Within ML-r2SCAN+rVV10, the Ta₂Se–1L-HfSe₂ interface is found to have a unrelaxed work of separation of 0.38 J/m². Within ML-r²SCAN, amorphous (La₂O₃)₀.₉₄(Y₂O₃)₀.₀₆ (remark: a learned potential made the glass) is found to have a static dielectric constant of 26.0.